Compound & Symmetry & Functional & Phonon-limited resistivity at 300 K [μΩ cm] \\
\hline
orthorhombic Al$_6$Ga$_5$ & Ibam & ML-r²SCAN & 15 \\
trigonal Al$_4$Fe$_7$PdSe$_{14}$S$_2$ & P-3m1 & ML-r²SCAN & 154 \\
Co3Mo & Fm-3m & ML-GGA-PBEsol & 21 \\
monoclinic V$_8$Si$_4$Se$_5$S$_{15}$ & Cm & ML-r²SCAN & 135 \\
hexagonal MgNp$_5$Sc$_{15}$Cu$_3$Sb$_{12}$ & P6$_3$/mcm & ML-PBEsol + SOC & 118 \\
MnZr2O & Pnna & ML-r²SCAN & 118 \\
trigonal Sc$_7$AgMo$_2$C$_6$ & P-31m & ML-r²SCAN & 80 \\
tetragonal Mn$_2$CoB$_2$ & P4/mbm & ML-r²SCAN & 29 \\